RbCuHfTe₃ (space group P2/c, No. 13), tellurium-site nitrogen
functional: ML-r2SCAN+rVV10 with HSE06 band edges
remark: further charges may be stable
transition level ε(0/-1) measured from the VBM: 0.0 eV

La₂Rh₃PtSn₄ (space group P4̄m2, No. 115)
functional: ML-r2SCAN
bare plasma frequency ωpl: 3.9 eV

SrMn(SeO₄)₂ (space group P2₁/c, No. 14)
functional: ML-HSE06
predicted electronic band gap: 4.1 eV

La₆IrO₁₂ (space group R3̄, No. 148)
functional: ML-r2SCAN+rVV10
predicted electronic band gap: 1.1 eV

ordered Mg₀.₂₅Hg₀.₅Cd₀.₂₅S (space group I4̄2m, No. 121), sulfur self-interstitial
functional: ML-HSE06
remark: further charges may be stable
transition level ε(+1/0) measured from the VBM: 0.7 eV

TiPd₇O₁₆ (space group R3, No. 146)
functional: ML-r2SCANh
remark: without LO-TO splitting
highest-frequency Γ mode without LO–TO splitting: 713 cm-1

MgAs₄(101) covered by MgAl₂Se₄(0001)
functional: ML-r2SCAN+rVV10 with HSE06 band edges
band offset VBM(film) − VBM(substrate): -0.8 eV

bilayer LaAgP₂S₆
functional: ML-r2SCAN+rVV10
remark: this method failed a lab check
ideal work of separation: 0.25 J/m^2